crystal, space group, method, result
Tl2W2O7, No. 2, ML-r²SCAN+U and HSE06, electronic dielectric constant 4.32
aluminum arsenate, No. 165, ML-HSE06, electronic dielectric constant 2.62
Ba2CuIrO6, I4/mmm, ML-HSE06, electronic dielectric constant 6.54
AgMn2InSe4, No. 82, ML-HSE06, electronic dielectric constant 6.12
Cd15HgS16, Cmm2, ML-r²SCAN, electronic contribution to the dielectric constant from r2SCAN 5.62
Ba2CaBi2, No. 164, ML-HSE06, electronic dielectric constant 9.9
NiCd2NaTe4, No. 121, ML-r²SCANh, electronic dielectric constant 8.6
Sn2V4O9, No. 165, ML-HSE06, electronic dielectric constant 6.96
Tl2In2Bi2O9, No. 55, ML-r²SCAN+U and PBEsol+U, electronic dielectric constant 6.08
lithium tetraiodogallate, No. 14, ML-r²SCAN and r²SCAN+rVV10, electronic dielectric constant 4.07
AgZnAlTe3, No. 4, ML-r²SCAN, electronic contribution to the dielectric constant from r2SCAN 7.67
HgIn2Te4, No. 82, ML-r²SCAN, electronic contribution to the dielectric constant from r2SCAN 9.6